ML-DFT-r2SCAN predicts that PaPtKS3 [Cmcm, no. 63] has an electron mass (along c) of 15.6 m_e.
ML-DFT-r2SCAN predicts that La2O2Se [P-3m1, no. 164] has an electron mass (along c) of 1.04 m_e.
ML-r2SCAN+U gives CdAlF5 [Cmcm] an electron mass (along c) of 0.58 m_e.
ML-r2SCAN+U predicts that Y2SH4 [R-3m, no. 166] has an electron mass (along c) of 0.75 m_e.